Learned estimates of DFT results for possibly hypothetical materials (not simulated directly).

Task: estimate the ML-r²SCAN result for Rh4CdZn4 (I4mm).
Answer: bulk modulus 167 GPa

Task: estimate the ML-r2SCAN+rVV10 result for Pm-3m ScPd3(110) on Im-3m Cs(100) (remark: this method failed a lab check).
Answer: work of separation 1.33 J/m²